Estimates for ideal, clean interfaces

Cmcm TiSi2(001) on I4/mcm Ta2Ni(211) | ML-predicted r2SCAN+rVV10 | interfacial work of separation 4.09 J m⁻²
I4/mcm Ba3SiO5(110) on C2/c BiO2(100) | ML-predicted r2SCAN+rVV10 | interfacial work of separation 1.51 J m⁻²